# ML estimates

ML-DFT (r2SCAN) predicts that BAs(110) with a Sr₅Ge₃ overlayer has an interface energy of 0.07 J/m².

ML-DFT (r2SCAN) gives Si(100) with a Ni₂In₃ overlayer, with S segregation an interface energy of 0.63 J/m².

ML-DFT (r2SCAN) gives Ga₂AsSb(001) with a Ti₄P₃ overlayer an interface energy of 0.93 J/m².

ML-DFT (r2SCAN) predicts that InGaAs₂(001) with a TiIr₃ overlayer has an interface energy of 0.95 J/m².

ML-DFT (r2SCAN) gives LaB6 on Si(110) an interface energy of 1.54 J/m².

ML-DFT (r2SCAN) predicts that AlSb(110) with a Zr₃Ir overlayer has an interface energy of 0.11 J/m².

ML-DFT (r2SCAN) gives AlSb(001) with a NiAs overlayer an interface energy of 0.66 J/m².

ML-DFT (r2SCAN) predicts that PtGe2 on AlGaN2(000-1) has an interface energy of 1.79 J/m².

ML-DFT (r2SCAN) gives InP(110) with an YAs overlayer an interface energy of 0.26 J/m².

ML-DFT (r2SCAN) predicts that AlGaN₂(000-1) with a Pb overlayer has an interface energy of 1.84 J/m².

ML-DFT (r2SCAN) gives ZnTe(110) with a TaAl₃ overlayer an interface energy of 1.37 J/m².

ML-DFT (r2SCAN) predicts that InGaP₂(110) with an YPd₃ overlayer has an interface energy of 0.07 J/m².

ML-DFT (r2SCAN) gives ZrGa2 on InAs(001) an interface energy of 0.53 J/m².

ML-DFT (r2SCAN) gives GaP(100) with a Nb₃Ga overlayer an interface energy of 0.28 J/m².

ML-DFT (r2SCAN) predicts that β-Ga₂O₃(001) with a HfRh₃ overlayer has an interface energy of 0.63 J/m².

ML-DFT (r2SCAN) predicts that Si(111) with a Nb₃Se₄ overlayer, with P segregation has an interface energy of 0.63 J/m².

ML-DFT (r2SCAN) predicts that SiGe(110) with a Ni₂Si overlayer has an interface energy of 1.19 J/m².

ML-DFT (r2SCAN) gives ZnS(110) with an Y₅Sn₃ overlayer an interface energy of -1.53 J/m².

ML-DFT (r2SCAN) predicts that Cd₂SeTe(001) with a PtGe₂ overlayer has an interface energy of 0.73 J/m².

ML-DFT (r2SCAN) gives GaAs(100) with a VNi₂ overlayer an interface energy of 1.00 J/m².

ML-DFT (r2SCAN) gives H-terminated diamond(110) with a Ta₂B overlayer an interface energy of 2.29 J/m².

ML-DFT (r2SCAN) predicts that CdTe(110) with a LaSe overlayer has an interface energy of -0.13 J/m².

ML-DFT (r2SCAN) gives BeTe(110) with a ZrRh₃ overlayer an interface energy of 0.37 J/m².

ML-DFT (r2SCAN) predicts that CoAl on AlN(10-10) has an interface energy of 2.44 J/m².